Q: What does ML-DFT-r2SCAN give for hexagonal C8GaP4Se8Ta16(0001) surface (No. 187)?
A: The adsorption energy of O by r2SCAN is 1.57 eV.

Task: estimate the ML-DFT-r2SCAN result for hexagonal CeMgRh (No. 189).
Answer: plasma frequency 2.18 eV

Q: What does ML-r2SCAN+rVV10 give for amorphous Zn0.65Sn0.24Si0.11O1.35 (remark: a learned potential made the glass)?
A: The density is 5.55 g/cm³.

Q: What does ML-r2SCAN+U give for monoclinic F24Fe5Nb3O6Y2 (No. 14)?
A: The hole mass is 12.7 m_e.